README: all listed values are machine-learned estimates of what the stated method would give and should not be cited as calculations or measurements. Some random noise has been added.

With exchange and correlation described by estimated r2SCAN, the bulk-to-interface segregation energy for the Pd_i defect at the buried interface of Ni2B-covered Si(001) (remark: an idealized interface) is -1.5 eV.
What does estimated r2SCAN give for the dopant segregation energy (positive if the dopant prefers the semiconductor interior to every interface site) of a substitutional C atom at the interface of Ge(001) with an overlayer of YSb (rock salt) (remark: an idealized interface)? about -1.03 eV.
For the best-site segregation energy for the Al_i defect where Ru2Si meets Ge(111) (remark: an idealized interface), the estimated r2SCAN value is -2.6 eV.
According to estimated r2SCAN, the interface segregation energy for Ga occupying one Si site at the interface that Si(111) forms with W (remark: an idealized interface) equals -0.6 eV.
The estimated r2SCAN functional places the dopant segregation energy (positive if the dopant prefers the semiconductor interior to every interface site) for an interface between Cr3Si and Si(001) containing Te substituting for Si (remark: an idealized interface) at -1.8 eV.
The interfacial dopant segregation energy obtained with estimated r2SCAN for a single Cu interstitial at the Ge(110) face beneath a layer of Na (bcc) (remark: an idealized interface) is -1.4 eV.
Based on estimated r2SCAN, the interfacial segregation energy (energy at the preferred interface site, taking the semiconductor interior as zero) for Zn occupying one Si site at the interface of Si(111) with an overlayer of Cr (bcc) (remark: an idealized interface) is estimated at about -1.2 eV.
For a single Cu interstitial at an interface site in the YIr/Si(001) stack (remark: an idealized interface), we find the estimated r2SCAN dopant segregation energy (positive if the dopant prefers the semiconductor interior to every interface site) to be -1.9 eV.
In the case of interstitial Cl located at the SiGe(001)/RhSi boundary (remark: an idealized interface), the interface segregation energy (referenced to the dopant inside the semiconductor, negative if the best interface site attracts it) from estimated r2SCAN is -2.26 eV.
For Te on the Si sublattice placed at the Sc2Sb-on-SiGe(001) interface (remark: an idealized interface), the estimated r2SCAN interface segregation energy (referenced to the dopant inside the semiconductor, negative if the best interface site attracts it) is about -3.3 eV.
For one Cr atom in an interstitial position at the Si(001) face beneath a layer of YRh (relaxed from COD 2310893) (remark: an idealized interface), the interface segregation energy at the estimated r2SCAN level of theory is -1.95 eV.
